Neural-network predictions for materials that may not exist (not simulated directly)

Task: estimate the ML-r2SCAN+rVV10 result for BeGe2As2 [No. 166].
Answer: hydrostatic bulk modulus 67 GPa

Task: estimate the ML-r2SCAN+rVV10 result for SbW2S6 [No. 5].
Answer: hydrostatic bulk modulus 29 GPa

Task: estimate the ML-r²SCAN result for Ta4Ni2O [No. 227].
Answer: hydrostatic bulk modulus 250 GPa

Q: What does ML-r2SCAN+rVV10 give for ordered Ba0.5Sr2.5Al2 [No. 12]?
A: The hydrostatic bulk modulus is 18 GPa.

Q: What does ML-r²SCAN give for CaAgNi4 [No. 216]?
A: The hydrostatic bulk modulus is 126 GPa.

Task: estimate the ML-r2SCAN+U+rVV10 result for Te2NCl7 [P-1].
Answer: hydrostatic bulk modulus 12 GPa

Q: What does ML-r²SCAN give for Sc8V7Zn8In8Co [C2/m]?
A: The hydrostatic bulk modulus is 86 GPa.

Q: What does ML-r²SCAN give for YTi2Al4Si4 [No. 71]?
A: The hydrostatic bulk modulus is 114 GPa.

Task: estimate the ML-r²SCAN result for SrTi8BAs4 [Cmmm].
Answer: hydrostatic bulk modulus 104 GPa

Task: estimate the ML-r2SCAN+rVV10 result for C10H8F3PO [P-1].
Answer: hydrostatic bulk modulus 10 GPa

Task: estimate the ML-r²SCAN result for Tm5Cr2N7 [No. 65].
Answer: hydrostatic bulk modulus 189 GPa

Q: What does ML-r²SCAN give for Nb6CrN [No. 38]?
A: The hydrostatic bulk modulus is 184 GPa.

Q: What does ML-r²SCAN give for YRhZn3 [P21/m]?
A: The hydrostatic bulk modulus is 97 GPa.

Q: What does ML-r²SCAN give for TiCu2As2 [No. 164]?
A: The hydrostatic bulk modulus is 117 GPa.

Task: estimate the ML-r2SCAN+rVV10 result for Sr18Y4Co3Po3Ge3O27 [Cm].
Answer: hydrostatic bulk modulus 80 GPa

Task: estimate the ML-r²SCAN result for RuMo3 [No. 166].
Answer: hydrostatic bulk modulus 283 GPa

Q: What does ML-r²SCAN give for LaMgRh [No. 189]?
A: The hydrostatic bulk modulus is 72 GPa.

Q: What does ML-r²SCAN give for CaLa3Ag8 [No. 160]?
A: The hydrostatic bulk modulus is 63 GPa.

Q: What does ML-r²SCAN give for AuPO4 [No. 15]?
A: The hydrostatic bulk modulus is 31 GPa.

Task: estimate the ML-r²SCAN result for Mg2In2Cu3 [No. 12].
Answer: hydrostatic bulk modulus 70 GPa

Q: What does ML-r²SCAN give for Ho3Ag3Cu8 [No. 71]?
A: The hydrostatic bulk modulus is 103 GPa.

Q: What does ML-r2SCAN+rVV10 give for Cu2AlTeSe4 [No. 1]?
A: The hydrostatic bulk modulus is 41 GPa.

Q: What does ML-r²SCAN give for TiAs3Ir8 [No. 160]?
A: The hydrostatic bulk modulus is 263 GPa.

Task: estimate the ML-r²SCAN result for V6SiZn [No. 190].
Answer: hydrostatic bulk modulus 169 GPa